Surrogate-model predictions

tetragonal Sr2Nb5O9 (001) deposited on β′-NbRu (110)
functional: estimated r²SCAN+rVV10
interfacial work of separation: 2.58 J/m^2

rhombohedral Ni3Se2 (10-11) deposited on half-Heusler VFeSb (100)
functional: estimated r²SCAN+rVV10
remark: this method failed a lab check: work of separation
interfacial work of separation: 2.35 J/m^2

Bi (0001) on top of BeO (11−20)
functional: estimated r²SCAN+rVV10
remark: this method failed a lab check: a work of adhesion's change between two substrates
interfacial work of separation: 0.29 J/m^2

P21 HfZrO4(001) [ferroelectric hafnia (100)] on F-43m BP(100)
functional: estimated r²SCAN+rVV10
interfacial work of separation: 2.12 J/m^2

tetragonal NbP (001) deposited on SiC (100) (F-43m)
functional: estimated r²SCAN+rVV10
remark: this method failed a lab check: work of separation
interfacial work of separation: 5.33 J/m^2

fcc Au (110) deposited on cubic InAs (100)
functional: estimated r²SCAN+rVV10
remark: this method failed a lab check: work of separation
interfacial work of separation: 1.52 J/m^2

orthorhombic SrNbO3 (010) deposited on trigonal SrMg2Sb2 (0001)
functional: estimated r²SCAN+rVV10
remark: this method failed a lab check: work of separation
interfacial work of separation: 1.36 J/m^2

Fe (110) on top of NiGe (111)
functional: estimated r²SCAN+rVV10
remark: this method has passed no lab check, and failed one on pairs that react
interfacial work of separation: 3.42 J/m^2

α-Ti3SiC2 (0001) deposited on rhombohedral RbLuS2 (0001)
functional: estimated r²SCAN+rVV10
remark: this method failed a lab check: work of separation
interfacial work of separation: 0.56 J/m^2

rhombohedral Ni3S2 (01-12) deposited on monoclinic ZrTe3 (001)
functional: estimated r²SCAN+rVV10
interfacial work of separation: 1.2 J/m^2

face-centered cubic Ag (100) deposited on antiperovskite Ti3InN (110)
functional: estimated r²SCAN+rVV10
interfacial work of separation: 2.98 J/m^2

tetragonal MgF2 (100) deposited on rhombohedral Ba2PCl (10-14)
functional: estimated r²SCAN+rVV10
interfacial work of separation: 0.68 J/m^2

tetragonal Co2B (211) deposited on bcc Mo (100)
functional: estimated r²SCAN+rVV10
interfacial work of separation: 5.25 J/m^2

orthorhombic SrZrO3 (001) deposited on perovskite LaRhO3 (001)
functional: estimated r²SCAN+rVV10
interfacial work of separation: 3.23 J/m^2

trigonal Sc2C (01-11) deposited on pyrite-type RuTe2 (100)
functional: estimated r²SCAN+rVV10
remark: this method failed a lab check: work of separation
interfacial work of separation: 1.78 J/m^2

Fd-3m ZrW2(110) on I4/mmm Sr2ZnN2(001)
functional: estimated r²SCAN+rVV10
remark: this method failed a lab check: work of separation
interfacial work of separation: 2.72 J/m^2

tetragonal CuAu (001) deposited on orthorhombic PbZrO3 (001)
functional: estimated r²SCAN+rVV10
remark: this method failed a lab check: work of separation
interfacial work of separation: 1.83 J/m^2

tetragonal Ni3P (110) deposited on C15 MgCu2 (110)
functional: estimated r²SCAN+rVV10
interfacial work of separation: 3.01 J/m^2

AlB2-type ThNi2 (0001) deposited on hexagonal Hf (0001)
functional: estimated r²SCAN+rVV10
interfacial work of separation: 4.83 J/m^2

trigonal ZrTe2 (0001) deposited on orthorhombic Pd3Te2 (021)
functional: estimated r²SCAN+rVV10
interfacial work of separation: 0.72 J/m^2

bcc Nb (110) deposited on cubic NiAl (110)
functional: estimated r²SCAN+rVV10
interfacial work of separation: 3.93 J/m^2

cubic TiIr3 (100) deposited on L21 Co2MnGe (100)
functional: estimated r²SCAN+rVV10
interfacial work of separation: 6.22 J/m^2

I-42d CuGaSe2(103) on F-43m AlAs(110)
functional: estimated r²SCAN+rVV10
interfacial work of separation: 0.87 J/m^2

orthorhombic LaGaO3 (001) deposited on hexagonal PrBr3 (10-11)
functional: estimated r²SCAN+rVV10
interfacial work of separation: 0.79 J/m^2

Mg (0001) on top of Ta-terminated Ta2N (0001)
functional: estimated r²SCAN+rVV10
remark: this method has passed no lab check, and failed one on pairs that react
interfacial work of separation: 3.09 J/m^2

I4/mmm MoSi2(001) on P-421c Pd4Se(001)
functional: estimated r²SCAN+rVV10
interfacial work of separation: 4.46 J/m^2

A15 Nb3Au (110) deposited on cubic VH2 (111)
functional: estimated r²SCAN+rVV10
interfacial work of separation: 3.69 J/m^2

tetragonal PdHg (101) deposited on orthorhombic Ru5Si3 (100)
functional: estimated r²SCAN+rVV10
interfacial work of separation: 2.84 J/m^2

fluorite-type NiSi2 (110) deposited on antiperovskite K3OI (110)
functional: estimated r²SCAN+rVV10
remark: this method failed a lab check: work of separation
interfacial work of separation: 0.47 J/m^2

hexagonal Ti2AlC (0001) deposited on rhombohedral BiAlO3 (11-20)
functional: estimated r²SCAN+rVV10
remark: this method failed a lab check: work of separation
interfacial work of separation: 4.38 J/m^2

TiAl (101) on top of B-terminated HfB2 (0001)
functional: estimated r²SCAN+rVV10
remark: this method has passed no lab check, and failed one on pairs that react
interfacial work of separation: 5.35 J/m^2

tetragonal FePt (101) deposited on tetragonal CaO2 (001)
functional: estimated r²SCAN+rVV10
remark: this method failed a lab check: work of separation
interfacial work of separation: 3.72 J/m^2